Machine-learning estimates, not calculations

estimated r²SCAN+rVV10 gives C49 ZrSi2(021)/cubic LiZn(111) a work of separation of 1.67 J m-2.

estimated r²SCAN+rVV10 gives cubic PtAl(110)/tetragonal Nb5Se4(110) a work of separation of 1.6 J m-2.